{"formula": "BaSnO3/PbTiO3 heterostructure (substrate: SrSn0.5Ti0.5O3(001))", "xc": "an ML model of a dielectric-dependent hybrid+SOC", "remark": "this method failed a lab check", "electron barrier from the first layer into the second [eV]": 0.46}
{"formula": "β-(Al0.375Ga0.625)2O3/β-Al0.75In0.25GaO3 heterostructure (substrate: β-Al1.25In0.25Ga0.5O3(010))", "xc": "an ML model of a dielectric-dependent hybrid+SOC", "remark": "this method failed a lab check", "electron barrier from the first layer into the second [eV]": -0.30}
{"formula": "PbSn0.5Ti0.5O3/La0.5Bi0.5Al0.25Sc0.75O3 heterostructure (substrate: PbSnO3(001))", "xc": "an ML model of a dielectric-dependent hybrid+SOC", "remark": "this method failed a lab check", "electron barrier from the first layer into the second [eV]": 0.39}
{"formula": "β-(In0.25Ga0.75)2O3/β-Ga2O3 heterostructure (substrate: β-Ga2O3(−201))", "xc": "an ML model of a dielectric-dependent hybrid+SOC", "remark": "this method failed a lab check", "electron barrier from the first layer into the second [eV]": 0.17}
{"formula": "β-AlGaO3/β-(Al0.75Ga0.25)2O3 heterostructure (substrate: β-Al0.5Ga1.5O3(010))", "xc": "an ML model of a dielectric-dependent hybrid+SOC", "remark": "this method failed a lab check", "electron barrier from the first layer into the second [eV]": 0.39}
{"formula": "β-Al0.75In0.5Ga0.75O3/β-AlIn0.25Ga0.75O3 heterostructure (substrate: β-Ga2O3(001))", "xc": "an ML model of a dielectric-dependent hybrid+SOC", "remark": "this method failed a lab check", "electron barrier from the first layer into the second [eV]": 0.49}
{"formula": "β-Al1.5In0.25Ga0.25O3/β-Al0.5In0.25Ga1.25O3 on β-Ga2O3(−201)", "xc": "an ML model of a dielectric-dependent hybrid+SOC", "remark": "this method failed a lab check", "electron barrier from the first layer into the second [eV]": -0.72}
{"formula": "NaTaO3/BaHf0.25Ti0.75O3 heterostructure (substrate: KNb0.25Sb0.75O3(001))", "xc": "an ML model of a dielectric-dependent hybrid+SOC", "remark": "this method failed a lab check", "electron barrier from the first layer into the second [eV]": -0.52}
{"formula": "La0.5Bi0.5ScO3/Ba0.5Sr0.5TiO3 heterostructure (substrate: BaSnO3(001))", "xc": "an ML model of a dielectric-dependent hybrid+SOC", "remark": "this method failed a lab check", "electron barrier from the first layer into the second [eV]": -1.14}
{"formula": "CaSnO3/BaSnO3 heterostructure (substrate: LaScO3(001))", "xc": "an ML model of a dielectric-dependent hybrid+SOC", "remark": "this method failed a lab check", "electron barrier from the first layer into the second [eV]": -1.00}
{"formula": "CaHfO3/K0.5Na0.5SbO3 on KTaO3(001)", "xc": "an ML model of a dielectric-dependent hybrid+SOC", "remark": "this method failed a lab check", "electron barrier from the first layer into the second [eV]": -4.04}
{"formula": "PbZrO3/KTaO3 heterostructure (substrate: SrSnO3(001))", "xc": "an ML model of a dielectric-dependent hybrid+SOC", "remark": "this method failed a lab check", "electron barrier from the first layer into the second [eV]": -0.58}
{"formula": "β-Al1.25In0.25Ga0.5O3/β-(Al0.625Ga0.375)2O3 heterostructure (substrate: β-Al0.25Ga1.75O3(−201))", "xc": "an ML model of a dielectric-dependent hybrid+SOC", "remark": "this method failed a lab check", "electron barrier from the first layer into the second [eV]": 0.26}
{"formula": "AgNb0.5Sb0.5O3/AgTa0.25Sb0.75O3 heterostructure (substrate: KTaO3(001))", "xc": "an ML model of a dielectric-dependent hybrid+SOC", "remark": "this method failed a lab check", "electron barrier from the first layer into the second [eV]": -1.08}
{"formula": "BiScO3/YScO3 heterostructure (substrate: Y0.5Bi0.5Sc0.75Lu0.25O3(001))", "xc": "an ML model of a dielectric-dependent hybrid+SOC", "remark": "this method failed a lab check", "electron barrier from the first layer into the second [eV]": 2.28}
{"formula": "SrHfO3/LaScO3 heterostructure (substrate: Y0.5Bi0.5LuO3(001))", "xc": "an ML model of a dielectric-dependent hybrid+SOC", "remark": "this method failed a lab check", "electron barrier from the first layer into the second [eV]": 0.22}
{"formula": "PbZr0.5Ti0.5O3/LaAlO3 heterostructure (substrate: SrSnO3(001))", "xc": "an ML model of a dielectric-dependent hybrid+SOC", "remark": "this method failed a lab check", "electron barrier from the first layer into the second [eV]": 1.18}
{"formula": "Sr0.5Pb0.5Zr0.25Ti0.75O3/LaSc0.5In0.5O3 heterostructure (substrate: CaZrO3(001))", "xc": "an ML model of a dielectric-dependent hybrid+SOC", "remark": "this method failed a lab check", "electron barrier from the first layer into the second [eV]": 2.98}
{"formula": "KNbO3/YSc0.75In0.25O3 heterostructure (substrate: KNbO3(001))", "xc": "an ML model of a dielectric-dependent hybrid+SOC", "remark": "this method failed a lab check", "electron barrier from the first layer into the second [eV]": 3.54}
{"formula": "PbTiO3/SrZr0.5Sn0.5O3 on LaInO3(001)", "xc": "an ML model of a dielectric-dependent hybrid+SOC", "remark": "this method failed a lab check", "electron barrier from the first layer into the second [eV]": 2.70}
{"formula": "SrZrO3/PbSn0.5Ti0.5O3 heterostructure (substrate: SrZr0.25Ti0.75O3(001))", "xc": "an ML model of a dielectric-dependent hybrid+SOC", "remark": "this method failed a lab check", "electron barrier from the first layer into the second [eV]": -1.47}
{"formula": "SrSn0.75Ge0.25O3/CaSnO3 on BaTiO3(001)", "xc": "an ML model of a dielectric-dependent hybrid+SOC", "remark": "this method failed a lab check", "electron barrier from the first layer into the second [eV]": 0.60}
{"formula": "β-(Al0.75In0.25)2O3/β-Ga2O3 heterostructure (substrate: β-Al0.75Ga1.25O3(−201))", "xc": "an ML model of a dielectric-dependent hybrid+SOC", "remark": "this method failed a lab check", "electron barrier from the first layer into the second [eV]": -0.95}
{"formula": "β-In0.5Ga1.5O3/β-Al0.5In0.25Ga1.25O3 on β-In0.25Ga1.75O3(010)", "xc": "an ML model of a dielectric-dependent hybrid+SOC", "remark": "this method failed a lab check", "electron barrier from the first layer into the second [eV]": 0.65}